Machine-learning estimates, not calculations

surrogate r²SCAN+rVV10 predicts that tetragonal MnF₂(110)/A-type Nd₂O₃(0001) has a work of separation of 1.17 J/m².

surrogate r²SCAN+rVV10 gives CaCu5-type ThIr₅(0001)/cubic LaH₂(111) a work of separation of 3.77 J/m².